compound, theory, remark, E [GPa]
"melt-quenched amorphous In–Ge–Si–Te (10 at.% In, 4 at.% Ge, 27 at.% Si and 59 at.% Te)", ML-r2SCAN+rVV10, a learned potential made the glass, 21.0
amorphous Al97Zr3 oxynitride with 84% N, ML-r2SCAN+rVV10, a learned potential made the glass, 225
amorphous As57Ti16Te27, ML-r2SCAN+rVV10, a learned potential made the glass, 31.4
amorphous Ge33Si18S16Te33, ML-r2SCAN+rVV10, a learned potential made the glass, 29.6
melt-quenched amorphous Ge–Si (15 at.% Ge and 85 at.% Si), ML-r2SCAN+rVV10, a learned potential made the glass, 99
"melt-quenched amorphous Hf-Mg-O-N (cation ratio Hf:Mg = 89:11, N/(N+O) = 0.3)", ML-r2SCAN+rVV10, a learned potential made the glass, 159
a-Co–Mo (72 at.% Co and 28 at.% Mo), ML-DFT (r2SCAN), a learned potential made the glass; the modulus is about 15% above a fully relaxed glass's, 170
melt-quenched amorphous La0.62Hf0.32Y0.06Ox, ML-r2SCAN+rVV10, a learned potential made the glass, 95